Machine-learning estimates, not calculations

With ML-HSE06, we obtain for interstitial Ge next to interstitial Si in zinc-blende SiGe (an ordered alloy) a binding energy when E_F lies at the valence band's top of 0.39 eV.
Calculations on the Sc_B-V_B complex in zinc-blende BAs with surrogate HSE06 yield a binding energy (positive if they attract) (Fermi level at mid-gap) of 0.91 eV.